Machine-learning estimates, not calculations

compound & theory & remark & work of separation [J m⁻²] \\
\hline
Fd-3m Si(111) on R3m InSe(0001) & ML-estimated r²SCAN+rVV10 & - & 0.96 \\
Fm-3m Ni(111) on R-3 Ba2BiSbO6(0001) & ML-estimated r²SCAN+rVV10 & this method failed a lab check: work of separation & 0.72 \\